Neural-network predictions for known or invented materials.

crystal, symmetry, system, method, remark, acceptor ionization energy (-1/0) [eV]
barium gallate (BaGa₂O₄), #7, antisite Ba on the Ga sublattice (Ba(Ga)), ML-HSE06 hybrid DFT, further charges may be stable, 1.58
β-silicon triboride, -, substitutional N on the Si site (N(Si)), ML-r2SCAN with HSE06 band edges, further charges may be stable, 1.17